Calculated results with some random noise added

{"compound": "HfZrO4", "space_group": "Pc", "system": "N_O-Sc_Hf complex, an ordered alloy", "method": "approximate HSE06", "association energy for N_O(+2) + Sc_Hf(-1) → N_O–Sc_Hf(+1) [eV]": 0.52}
{"compound": "monoclinic ZrO2", "space_group": "P21/c", "system": "nearest-neighbour pair of a single H interstitial and one Hf atom in place of a host Zr atom", "method": "approximate HSE06", "binding energy of the pair in charge state +1 [eV]": -0.2}
{"compound": "diamond cubic Si", "space_group": "Fd-3m", "system": "nearest-neighbor pair of Ge replacing a Si atom and Al substituting for Si", "method": "approximate HSE06", "reaction energy gain for Al_Si(-1) + Ge_Si(0) → Al_Si–Ge_Si(-1) [eV]": -0.18}
{"compound": "cubic In2O3", "system": "one O atom in an interstitial position directly beside an interstitial O atom", "method": "approximate HSE06", "charge-conserving binding energy for O_i(0) + O_i(+1) → O_i–O_i(+1) [eV]": 0.27}
{"compound": "rutile SnO2", "system": "one F atom in place of a host O atom with interstitial H as its nearest neighbour", "method": "approximate HSE06", "binding energy in the neutral charge state [eV]": -0.39}
{"compound": "hexagonal La2O3", "system": "Al on La's site next to Zr on La's site", "method": "approximate HSE06", "charge-conserving binding energy for Al_La(0) + Zr_La(+1) → Al_La–Zr_La(+1) [eV]": 0.59}
{"compound": "rutile GeO2", "system": "substitutional nitrogen on the oxygen sublattice next to a vacancy on the oxygen site", "method": "approximate HSE06", "binding energy of the pair in charge state +2 [eV]": 0.23}
{"compound": "β-Si3N4", "system": "P on Si's site next to Si on N's site", "method": "approximate HSE06", "remark": "some electrons of P_Si–Si_N(-3) may be the host's own; P_Si–Si_N can rearrange into a lower defect", "binding energy of the -3 complex [eV]": 3.58}
{"compound": "4H-SiC", "system": "1NN complex of As occupying one Si site with one Si atom in place of a host C atom", "method": "approximate HSE06", "remark": "As_Si–Si_C(+1) can rearrange into a lower defect; As_Si–Si_C can rearrange into a lower defect", "neutral complex dissociation energy [eV]": 0.51}
{"compound": "monoclinic HfO2", "space_group": "P21/c", "system": "C at an O site next to C in place of one O atom", "method": "approximate HSE06", "remark": "C_O–C_O(+6) may not be converged; a level of C_O–C_O may be missing", "pair binding energy at total charge +6 [eV]": 2.18}
{"compound": "wurtzite GaN", "system": "F at an interstitial site as a nearest neighbour of the Ca_Ga substitutional defect", "method": "approximate HSE06", "remark": "Ca_Ga–F_i can rearrange into a lower defect; F_i can rearrange into a lower defect", "defect-pair binding energy for Ca_Ga(-1) + F_i(0) → Ca_Ga–F_i(-1) [eV]": 1.23}
{"compound": "α-Al2O3", "system": "C on O's site next to Zr on Al's site", "method": "approximate HSE06", "defect-pair binding energy for C_O(-1) + Zr_Al(+1) → C_O–Zr_Al(0) [eV]": 1.28}
{"compound": "zinc-blende GaP", "system": "N occupying one P site paired with the Cd-on-Ga substitution at nearest-neighbour distance", "method": "approximate HSE06", "binding energy (positive if they attract) (Fermi level at the valence band's top) [eV]": 0.6}
{"compound": "wurtzite AlN", "system": "1NN complex of substitutional Ca on the Al site with Hf on the Al sublattice", "method": "approximate HSE06", "binding energy evaluated at mid-gap [eV]": 0.86}
{"compound": "alpha-Ge", "system": "nearest-neighbour pair of the V_Ge defect and a single Si atom replacing Ge", "method": "approximate HSE06", "binding energy (positive if they attract) (Si_Ge(0) + v_Ge(0) → Si_Ge–v_Ge(0)) [eV]": -0.1}
{"compound": "bixbyite Y2O3", "system": "Al_Y-H_i pair", "method": "approximate HSE06", "charge-conserving binding energy for Al_Y(+1) + H_i(+1) → Al_Y–H_i(+2) [eV]": 0.13}